Crystal & Method & Remark & Density (d) [g/cc] \\
\hline
non-crystalline Te-Si-Ge (24 at.% Si and 16 at.% Ge, balance Te) & ML-r2SCAN+rVV10 & a learned potential made the glass & 4.6 \\
amorphous Mg78Si22 oxide & ML-r2SCAN+rVV10 & a learned potential made the glass & 2.9 \\
a-Co-Hf-P (6 at.% Hf and 6 at.% P, balance Co) & ML-DFT (r2SCAN) & a learned potential made the glass & 9.3 \\
amorphous Zr54Ca22Al20Cu4 & ML-DFT (r2SCAN) & a learned potential made the glass & 4.4 \\
amorphous Hf58Al28Sc14 oxynitride with 17% N & ML-r2SCAN+rVV10 & a learned potential made the glass & 7.5 \\
non-crystalline titanium aluminum lead oxide (Ti$_{0.7}$Al$_{0.2}$Pb$_{0.1}$O$_{1.8}$) & ML-r2SCAN+rVV10 & a learned potential made the glass & 4.4 \\
non-crystalline As-Ag (12 at.% Ag, balance As) & ML-r2SCAN+rVV10 & a learned potential made the glass & 5.5 \\
amorphous Ti48Sr47Ta5 oxide & ML-r2SCAN+rVV10 & a learned potential made the glass & 4.4 \\
non-crystalline Hf$_{3}$Te$_{7}$ & ML-r2SCAN+rVV10 & a learned potential made the glass & 7.4 \\
non-crystalline HfPON (17.9 at.% Hf, 15.9 at.% P, 47.7 at.% O and 18.5 at.% N) & ML-r2SCAN+rVV10 & a learned potential made the glass & 6.2 \\
non-crystalline tantalum lanthanum germanium oxide (Ta$_{0.57}$La$_{0.34}$Ge$_{0.09}$O$_{2.115}$) & ML-r2SCAN+rVV10 & a learned potential made the glass & 7.1 \\
non-crystalline aluminum hafnium titanium tantalum oxide (Al$_{0.69}$Hf$_{0.12}$Ti$_{0.1}$Ta$_{0.09}$O$_{1.7}$) & ML-r2SCAN+rVV10 & a learned potential made the glass & 4.8 \\
non-crystalline Se-Te-As (14 at.% Te and 8 at.% As, balance Se) & ML-r2SCAN+rVV10 & a learned potential made the glass & 4.5 \\
amorphous Nb54Ta41Hf5 oxide & ML-r2SCAN+rVV10 & a learned potential made the glass & 5.6 \\
non-crystalline tellurium tantalum hafnium oxide (Te$_{0.46}$Ta$_{0.36}$Hf$_{0.18}$O$_{2.18}$) & ML-r2SCAN+rVV10 & a learned potential made the glass & 6.7 \\
non-crystalline gallium tungsten hafnium oxide (Ga$_{0.36}$W$_{0.32}$Hf$_{0.32}$O$_{2.14}$) & ML-r2SCAN+rVV10 & a learned potential made the glass & 6.5 \\